Estimated by a model fitted to DFT

[ML-estimated r²SCAN+rVV10] film of WC(10-10) on V2GaC(0001): work of separation = 6.37 J m-2